Estimates for ideal, clean interfaces

With ML-estimated r2SCAN+rVV10, we obtain for Fm$\bar{3}$m Co$_2$MnSi (111)/Cmcm YSi (111) a work per unit area to separate the interface into two free surfaces of 3.5 J/m².